# Properties predicted by machine learning

| Compound | Symmetry | System | Functional | Remark | Result |
|---|---|---|---|---|---|
| In₀.₈₁₂₅Ga₀.₁₈₇₅As/Al₀.₆₂₅Ga₀.₃₇₅As₀.₄₃₇₅Sb₀.₅₆₂₅ heterojunction, strained to InP (001) | - | - | ML-HSE06 with spin–orbit coupling | this method failed a lab check | Ev(first layer) - Ev(second layer) -0.1 eV |
| LiIn₈Ag₃W₁₂O₃₂ | R-3m | - | ML-r2SCAN+U | - | predicted energy band gap 1.0 eV |
| Si/Si₀.₇₅Ge₀.₂₅ heterojunction, strained to Si₀.₅Ge₀.₅ (001) | - | - | ML-HSE06 with spin–orbit coupling | this method failed a lab check | Ec(second layer) - Ec(first layer) 0.2 eV |
| amorphous (SiO₂)₀.₇₅(Al₂O₃)₀.₁₁₃(Li₂O)₀.₀₇₅(Nb₂O₅)₀.₀₆₃ | - | - | ML-r2SCAN with HSE06's shift | a learned potential made the glass; this method failed a lab check | predicted Tauc bandgap Eg 4.9 eV |
| Ca2Cr6AgO18 | P3 | - | ML-r2SCAN+U | without LO-TO splitting | highest optical phonon frequency at Γ 996 cm⁻¹ |
| HfSn₄Mo₃(11-20) surface | R-3m | - | ML-r2SCAN | - | surface energy 1.1 J m-2 |
| ScSbN | Pmma | - | ML-r2SCAN | - | G-modulus 32 GPa |
| SrSn₀.₇₅Ti₀.₂₅O₃/Ca₀.₅Pb₀.₅Zr₀.₅Hf₀.₅O₃ heterojunction, strained to Sr₀.₅Ca₀.₅Hf₀.₂₅Sn₀.₇₅O₃ (001) | - | - | an ML model of a dielectric-dependent hybrid with spin–orbit coupling | this method failed a lab check | Ev(first layer) - Ev(second layer) -1.5 eV |
| Yb₄La₄Ca₃H₂₂ | P-43m | - | ML-r2SCAN | - | intraband plasma frequency 0.5 eV |
| ordered Cs₀.₂₅Na₀.₇₅Li₃SiO₄ | I4/m | - | ML-HSE06 | - | predicted energy band gap 6.6 eV |
| amorphous Al66Mg21As13 oxide | - | - | ML-r2SCAN | a learned potential made the glass | formation energy E_f -2.9 eV/atom |
| Pt | Pm-3n | dilute Cu solute | ML-r2SCAN | - | dissolution energy from the elemental solute -0.4 eV |
| amorphous Ga₂₁Sb₂₁Te₅₈ | - | - | ML-HSE06 | a learned potential made the glass | predicted band gap excluding tail states 1.4 eV |
| Pd | Fm-3m | dilute Sn solute | ML-r2SCAN | - | dissolution energy from the elemental solute -2.0 eV |
| LiTaRuSi | F-43m | - | ML-r2SCAN | - | predicted energy band gap 0.9 eV |
| Pd₄Ag₃Zn(114) surface | I4/mmm | - | ML-RPBE | - | Ead of H using RPBE -0.3 eV |
| Rh₃SbTe₂ | P6₃/mmc | - | ML-r2SCAN+rVV10 | - | bulk modulus K 120 GPa |
| ThTi2 | P6/mmm | (20-21) surface | ML-r2SCAN | - | surface energy 1.5 J m-2 |
| GaAg₂Pt₄Rh₅ | P3m1 | - | ML-r2SCAN | - | intraband plasma frequency 5.2 eV |
| rhombohedral LaAlO₃(01-12) on tetragonal BaTiO₃(110) | - | - | ML-r2SCAN+rVV10 with HSE06 band edges | - | Ev(film) - Ev(substrate) 0.7 eV |
| MnTe(11-20) deposited on PbSe(100), coincidence cell 3 | - | - | ML-r2SCAN+rVV10 | this method failed a lab check | W_sep 0.5 J m-2 |
| C₈H₁₅Br₃PbN₂ | Cc | - | ML-r2SCAN+rVV10 | - | formation energy per atom -0.3 eV/atom |
| Ti₂In₅/GaN(0001) metal-semiconductor junction | - | - | ML-r2SCAN with HSE06 band edges | this method failed a lab check | n-type Schottky barrier height 0.7 eV |
| Y6AuSb2 | P-62m | neutral Au vacancy, Au-rich | ML-r2SCAN | - | E_f 2.7 eV |